Machine-learning estimates, not calculations

{"formula": "RhSi(110) (P213) on top of BAs(110) (F-43m)", "xc": "ML-estimated r2SCAN+rVV10", "remark": "this method failed a lab check: work of separation", "work of interfacial separation [J m-2]": 2.11}
{"formula": "MnIr(112) (P4/mmm) on top of SmRh(100) (Pm-3m)", "xc": "ML-estimated r2SCAN+rVV10", "work of interfacial separation [J m-2]": 4.16}
{"formula": "Fddd BaAu2P4(011) on R-3m CdCl2(0001)", "xc": "ML-estimated r2SCAN+rVV10", "work of interfacial separation [J m-2]": 0.24}
{"formula": "NbAs2(20-1) (C2/m) on top of TaB(010) (Cmcm)", "xc": "ML-estimated r2SCAN+rVV10", "work of interfacial separation [J m-2]": 3.84}
{"formula": "Ti3AlC(100) (Pm-3m) on top of YGe(001) (Cmcm)", "xc": "ML-estimated r2SCAN+rVV10", "work of interfacial separation [J m-2]": 2.45}
{"formula": "I4/mcm Hf2Si(101) on P63/mmc Ti2GaC(0001)", "xc": "ML-estimated r2SCAN+rVV10", "work of interfacial separation [J m-2]": 3.83}
{"formula": "Fd-3m Bi2Ir2O7(110) on Fd-3m La2Zr2O7(110)", "xc": "ML-estimated r2SCAN+rVV10", "remark": "this method failed a lab check: work of separation", "work of interfacial separation [J m-2]": 1.31}
{"formula": "Sc(0001) on BaO-ended BaZrO3(001) (cubic perovskite structure)", "xc": "ML-estimated r2SCAN+rVV10", "remark": "this method failed a lab check: a work of adhesion's change between two substrates", "work of separation (WoS) [J m-2]": 1.37}
{"formula": "Tc(10-11) (P63/mmc) on top of PtSi(011) (Pnma)", "xc": "ML-estimated r2SCAN+rVV10", "work of interfacial separation [J m-2]": 3.91}
{"formula": "MgGeP2(110) (I-42d) on top of AlP(110) (F-43m)", "xc": "ML-estimated r2SCAN+rVV10", "work of interfacial separation [J m-2]": 2}
{"formula": "Nb21S8(100) (I4/m) on top of NaF(100) (Fm-3m)", "xc": "ML-estimated r2SCAN+rVV10", "remark": "this method failed a lab check: work of separation", "work of interfacial separation [J m-2]": 0.67}
{"formula": "YAlO3(001) (Pnma) on top of Sr2SnS4(100) (Ama2)", "xc": "ML-estimated r2SCAN+rVV10", "work of interfacial separation [J m-2]": 0.63}
{"formula": "Ge(100) (Fd-3m) on top of KLaS2(10-14) (R-3m)", "xc": "ML-estimated r2SCAN+rVV10", "work of interfacial separation [J m-2]": 0.65}
{"formula": "P63/mmc NiAs(10-10) on Pnna BiTaO4(010)", "xc": "ML-estimated r2SCAN+rVV10", "remark": "this method failed a lab check: work of separation", "work of interfacial separation [J m-2]": 0.38}
{"formula": "NbN(110)–Be(0001) interface", "xc": "ML-estimated r2SCAN+rVV10", "remark": "this method has passed no lab check, and failed one on pairs that react", "work of separation (WoS) [J m-2]": 3}
{"formula": "TiAl(101) on Ta-ended Ta2AlC(0001) (211 MAX structure)", "xc": "ML-estimated r2SCAN+rVV10", "remark": "this method has passed no lab check, and failed one on pairs that react", "work of separation (WoS) [J m-2]": 4.42}
{"formula": "YSi2(001) (I41/amd) on top of ScRh3(100) (Pm-3m)", "xc": "ML-estimated r2SCAN+rVV10", "work of interfacial separation [J m-2]": 6.14}
{"formula": "FeB(210) (Pnma) on top of NaBr(100) (Fm-3m)", "xc": "ML-estimated r2SCAN+rVV10", "remark": "this method failed a lab check: work of separation", "work of interfacial separation [J m-2]": 0.55}
{"formula": "Pnma MoGe2(100) on I4/mmm NbPd3(001)", "xc": "ML-estimated r2SCAN+rVV10", "work of interfacial separation [J m-2]": 3.66}
{"formula": "Im-3m V(100) on I4/mcm Hf2Ge(101)", "xc": "ML-estimated r2SCAN+rVV10", "work of interfacial separation [J m-2]": 3.64}
{"formula": "LaPd3(111) (Pm-3m) on top of VH2(111) (Fm-3m)", "xc": "ML-estimated r2SCAN+rVV10", "work of interfacial separation [J m-2]": 2.22}
{"formula": "TaB2(10-11) (P6/mmm) on top of MoP2(010) (Cmc21)", "xc": "ML-estimated r2SCAN+rVV10", "work of interfacial separation [J m-2]": 1.59}
{"formula": "PbSe(100) (Fm-3m) on top of KMgF3(100) (Pm-3m)", "xc": "ML-estimated r2SCAN+rVV10", "work of interfacial separation [J m-2]": 0.37}
{"formula": "Im-3m Li(100) on R-3 NiTiO3(10-11)", "xc": "ML-estimated r2SCAN+rVV10", "remark": "this method failed a lab check: work of separation", "work of interfacial separation [J m-2]": 1.87}